Estimates, from a fitted model

compound | ML-estimated bandgap [eV]
Rb3Sm2HoGe2Se10: 1.99
CrFeS3: 0.53
Ge2As2Te2Se3: 0.92
Sr0.69Ca0.31CuO2: 1.16
Rb2ZnSnS4: 3.01
Ca3Sn0.19Sb2.81Se8: 1.17
RbTm2Tl3Se5: 1.62
Tl0.81In0.8Sn0.19Se2: 1.74
Cs2Sn0.92Ge0.08P2Se6: 2.01
Ta1.3V0.7O5: 2.85
Mg2Os2O7: 0.16
Ru0.96Ir0.04Se2: 0.84
SnC [P6_3mc]: 1.64
K2Sm2Ga10Hg8S27: 2.58
La4N2O3: 2.16
Al1.62Ga0.38Se3: 2.95